Surrogate-model predictions

With ML-predicted r²SCAN+rVV10, we obtain for P63/mmc Sc2O2S(0001) on P-3m1 Pd3P2S8(0001) an interfacial work of separation of 0.14 J m-2.